compound & symmetry & method & ε″ (interband, 1.5 eV) \\
\hline
YSbSi2 & P4/mmm & ML-r2SCAN meta-GGA & 27.0 \\
HfPdZn11 & C2/m & ML-r2SCAN meta-GGA & 25.1 \\